Estimates, from a fitted model

# ML-estimated Debye temperature [K]; ML-estimated volume per atom [Å³]
Ca₃B₂Ge₃O₁₂, 566 11.41
Pt₀.₆Ga₀.₄In₀.₈₅Sb₀.₁₂Tl₀.₀₃₅, 218 20.4
Ba0.42Ni4Sb6.33Sn5.67, 271 22.8
Ho₀.₉₈Y₀.₀₂, 191 31.2
V₀.₄₃Nb₀.₅₇, 295 16.37
SrP₂Cu₂, 337 17.07
YCu2Bi2Te2Ge4, 210 23.9
NiAlMnCrCo, 441 12.45
TiRhSb, 332 18.61
ZrCoC2, 653 10.73
Rb₄Zr₃In₄Te₁₇, 140 36.2
BaInNi₂, 193 22.7
Ta2MnO2, 353 12.41
InFeMnNi, 274 13.96
Na₉Mn₃As₅, 259 23.2
K₃CaMoF₉, 336 15.70